Estimated by a model fitted to DFT

crystal; method; remark; result
BPO₄(100) grown on YBO₃(100); estimated r2SCAN+rVV10; -; work of interfacial separation 0.85 J m-2
Ir(111)/Si-ended La₂SiO₅(010) (X1 oxyorthosilicate type) stack; estimated r2SCAN+rVV10; this method failed a lab check: a work of adhesion's change between two substrates; work of separation (WoS) 1.07 J m-2
RbSmO₂(0001) grown on CsBr(110); estimated r2SCAN+rVV10; -; work of interfacial separation 0.2 J m-2
Cu₃Al(100) grown on ZnTiO₃(0001); estimated r2SCAN+rVV10; this method failed a lab check: work of separation; work of interfacial separation 1.26 J m-2
ZrRu(100) grown on Na₂Se(111); estimated r2SCAN+rVV10; this method failed a lab check: work of separation; work of interfacial separation 1.02 J m-2
Ti₃InN(110) grown on TiO(201); estimated r2SCAN+rVV10; -; work of interfacial separation 3.1 J m-2
Im-3m Mo(111) on Cmcm ZrGe2(010); estimated r2SCAN+rVV10; -; work of interfacial separation 3.91 J m-2
Ti(0001)/TiSi₂(010) (C49 structure) stack; estimated r2SCAN+rVV10; this method has passed no lab check, and failed one on pairs that react; work of separation (WoS) 4.66 J m-2
Nb₅N₆(10-10) grown on Nb₃Au(100); estimated r2SCAN+rVV10; -; work of interfacial separation 4.75 J m-2
NiSb(10-10) grown on Zr₃Te(101); estimated r2SCAN+rVV10; -; work of interfacial separation 2.4 J m-2
Sc₂C(10-10) grown on Pt(111); estimated r2SCAN+rVV10; -; work of interfacial separation 4.06 J m-2
Si₂N₂O(110) grown on AlGaN₂(010) [wurtzite (10-10)]; estimated r2SCAN+rVV10; -; work of interfacial separation 1.77 J m-2
NbPd₃(101) grown on V₂C(111); estimated r2SCAN+rVV10; -; work of interfacial separation 4.89 J m-2
AgMg(110) on Mo2B(101) (CuAl2 structure); estimated r2SCAN+rVV10; this method has passed no lab check, and failed one on pairs that react; work of separation (WoS) 2.79 J m-2
HgIn(01-12) grown on Al(111); estimated r2SCAN+rVV10; -; work of interfacial separation 1.3 J m-2
R-3m B13C2(0001) on P42/mnm MoO2(100); estimated r2SCAN+rVV10; -; work of interfacial separation 4 J m-2
Pnma Ir2Si(010) on I-4 ZnGa2S4(100); estimated r2SCAN+rVV10; this method failed a lab check: work of separation; work of interfacial separation 1.37 J m-2
Rh(111)/PbF₂(111) (fluorite type) stack; estimated r2SCAN+rVV10; this method failed a lab check: a work of adhesion's change between two substrates; work of separation (WoS) 0.92 J m-2
Fm-3m YH2(111) on Cmcm Pd3S(111); estimated r2SCAN+rVV10; -; work of interfacial separation 2.59 J m-2
Pt3Sn(111) on Ta-ended Ta2AlC(0001) (211 MAX structure); estimated r2SCAN+rVV10; this method has passed no lab check, and failed one on pairs that react; work of separation (WoS) 4.75 J m-2
Mn₂Au(110) grown on Ir(111); estimated r2SCAN+rVV10; -; work of interfacial separation 4.43 J m-2
VN(100) grown on SnO₂(100); estimated r2SCAN+rVV10; this method failed a lab check: work of separation; work of interfacial separation 1.51 J m-2
P-6m2 MoP(10-11) on P6/mmm NbAu2(10-10); estimated r2SCAN+rVV10; -; work of interfacial separation 4.28 J m-2
CuPd(110)/ZrSiO₄(101) (zircon type) stack; estimated r2SCAN+rVV10; this method failed a lab check: a work of adhesion's change between two substrates; work of separation (WoS) 1.3 J m-2